Machine-learning estimates, not calculations

surrogate HSE06 predicts that a complex of a B atom occupying an In site and C at a P site in zinc-blende InP (F-43m) (remark: shallow levels aren't counted) has a +2/-1 thermodynamic level (from VBM) of 0.04 eV. ML-HSE06 gives Fe on the Ge sublattice directly beside the O monovacancy in rutile GeO2 (remark: shallow levels aren't counted) a location of ε(+1/0) above the valence band edge of 2.91 eV. ML-estimated HSE06 predicts that a complex of a Br_O substitution and Mo substituting for Ga in β-Ga2O3 (remark: shallow levels aren't counted) has a +2/+1 level relative to the VBM of 2.61 eV. estimated HSE06 gives Zn on Al's site next to interstitial Cu in θ-Al2O3 (C2/m) (remark: shallow levels aren't counted) a 0/-2 ionization level above the VBM of 6.36 eV.